Estimates for ideal, clean interfaces

* Al(111)/B-terminated CuAl2-structured Mo2B(001): ML-r2SCAN+rVV10 (remark: this method has passed no lab check, and failed one on pairs that react) work of separation 3.18 J/m2
* cubic BaZrO3(110) on a tetragonal MnF2(100) substrate: ML-r2SCAN+rVV10 work of separation 1.45 J/m2